# Output of a DFT surrogate for possibly hypothetical materials

BaLiThBiTeSe (space group Pc, no. 7), Te-site vacancy (V_Te) | ML-r2SCAN with HSE06 band edges (remark: further charges may be stable) | (0/−) charge transition level below the CBM: 0.01 eV
Ga27P26N (space group P1, no. 1), N interstitial (N_i) | ML-r2SCAN with HSE06 band edges (remark: further charges may be stable) | (0/−) charge transition level below the CBM: 0.87 eV
ScAl3As4 (space group P-43m, no. 215), Ag dopant on a Sc site (Ag_Sc) | ML-HSE (remark: further charges may be stable) | (0/−) charge transition level below the CBM: 1.49 eV
Zn3SeS2 (space group Cc), Se on Zn's site | ML-DD-RSH-CAM (remark: further charges may be stable) | (0/−) charge transition level below the CBM: 1.10 eV